{"compound": "Au in Ru at 450 K", "method": "ML-DFT-r2SCAN", "Gibbs free energy of grain boundary segregation [eV]": -0.7}
{"compound": "Cu with Hf in solid solution (400 K)", "method": "ML-DFT-r2SCAN", "Gibbs free energy of grain boundary segregation [eV]": -0.9}
{"compound": "Mo with Tl in solid solution (550 K)", "method": "ML-DFT-r2SCAN", "Gibbs free energy of grain boundary segregation [eV]": -1.4}
{"compound": "Ni with Ge in solid solution (500 K)", "method": "ML-DFT-r2SCAN", "Gibbs free energy of grain boundary segregation [eV]": -0.4}
{"compound": "Pd with O in solid solution (700 K)", "method": "ML-DFT-r2SCAN", "Gibbs free energy of grain boundary segregation [eV]": -0.5}
{"compound": "Ga in Al at 700 K", "method": "ML-DFT-r2SCAN", "Gibbs free energy of grain boundary segregation [eV]": -0.2}
{"compound": "Cu with Hf in solid solution (900 K)", "method": "ML-DFT-r2SCAN", "Gibbs free energy of grain boundary segregation [eV]": -0.8}
{"compound": "Co with Hg in solid solution (600 K)", "method": "ML-DFT-r2SCAN", "Gibbs free energy of grain boundary segregation [eV]": -0.7}
{"compound": "Cu with P in solid solution (750 K)", "method": "ML-DFT-r2SCAN", "Gibbs free energy of grain boundary segregation [eV]": -0.8}
{"compound": "Al with S in solid solution (750 K)", "method": "ML-DFT-r2SCAN", "Gibbs free energy of grain boundary segregation [eV]": -1.0}
{"compound": "Au with Pt in solid solution (600 K)", "method": "ML-DFT-r2SCAN", "Gibbs free energy of grain boundary segregation [eV]": -0.1}
{"compound": "Cu with F in solid solution (700 K)", "method": "ML-DFT-r2SCAN", "Gibbs free energy of grain boundary segregation [eV]": -0.9}